Machine-learning estimates, not calculations

1. FePt (101) [P4/mmm]/BaNiO3 (10-10) [P63/mmc] interface: ML-estimated r2SCAN+rVV10 (remark: this method failed a lab check: work of separation) work of separation 0.93 J/m^2
2. P6/mmm YCu5(10-10) on I4/mcm RbN3(101): ML-estimated r2SCAN+rVV10 (remark: this method failed a lab check: work of separation) work of separation 0.76 J/m^2
3. HfN (100) [Fm-3m]/SnO2 (100) [P42/mnm] interface: ML-estimated r2SCAN+rVV10 (remark: this method failed a lab check: work of separation) work of separation 3.51 J/m^2
4. interface between Pb (111) and MgO (001) (rock salt structure): ML-estimated r2SCAN+rVV10 (remark: this method failed a lab check: a work of adhesion's change between two substrates) work of separation 0.43 J/m^2